Surrogate-model predictions

crystalline InGaZnO4, with Ga and Zn ordered in rows, Ag on the Ga sublattice paired with Mg on the Ga sublattice at nearest-neighbour distance; ML-estimated HSE06; Fermi-level-dependent binding energy at the conduction band's bottom: -0.73 eV
polar orthorhombic HfO2, single Si atom replacing Hf as a nearest neighbour of a single Li interstitial; ML-HSE06; binding energy (positive if they attract) (Fermi level at the conduction band's bottom): 0.14 eV
β-Ga2O3, Ge on Ga's site next to interstitial Na; ML-estimated HSE06 (remark: shallow levels aren't counted); ε(+2/0) referenced to the valence band edge: 4.03 eV
3C-SiC in F-43m, Mg on the Si site paired with substitutional O on the C sublattice; surrogate HSE06; binding energy (positive if they attract) (Mg_Si(-1) + O_C(+2) → Mg_Si–O_C(+1)): 2.73 eV
bulk 2H-MoS2, nearest-neighbor pair of an O atom at an interstitial site and interstitial F; estimated HSE06; pair binding energy (F_i(-1) + O_i(0) → F_i–O_i(-1)): 0.26 eV
beta-Si3N4, Ge_Si-Mn_i complex; estimated HSE06; fixed-charge binding energy (q = 0): 0.33 eV
bixbyite In2O3, Zn on In's site next to a vacancy of In; ML-HSE06; binding energy (positive if they attract) (Fermi level at mid-gap): 0.8 eV
zinc-blende CdTe, Cu at an interstitial site paired with the N_Te substitutional defect at nearest-neighbour distance; estimated HSE06; pair binding energy at total charge 0: 0.57 eV